# Properties predicted by machine learning (not first-principles results)

When Nb3GaBi5 intermetallic (P6/mmm) is calculated with ML-r2SCAN+rVV10, the highest plasma frequency is 3.45 eV.
When a tetragonal Mo5Si3(110)/cubic Mo3Ga(111) junction is calculated with ML-r2SCAN+rVV10, the contact potential is 0.47 eV.
We ran ML-r2SCAN+rVV10 on Sr4Ni3Bi8 intermetallic (P-4m2) and found that its Debye temperature is 171 K.
When the vanadium selenide V2Se3 (P21/m) is calculated with ML-r2SCAN, the elastic constant (C33) is 112 GPa.
We ran ML-r2SCAN on ScCoPdGa intermetallic (F-43m) and found that its absorption of a small sphere in water (700 to 1350 nm) is 5.96 μm²/μm³.
We ran ML-r2SCAN shifted to the HSE06 gap on the scandium aluminum indium fluoride ScAlInF9 (P-1) and found that its estimated onset above band gap is 0.219 eV.
We ran ML-r2SCAN on KNa3LiC2P7 (C2/m) and found that its cohesive energy is 3.53 eV/atom.
We ran ML-r2SCAN+rVV10 shifted to the HSE06 gap on P24H38N8O8 (P-1) and found that its refractive index at 589 nm is 1.88.